- RbMnF4 (P2/c, #13): ML-r²SCAN+U shifted to the HSE06 gap birefringence at 589 nm 0.079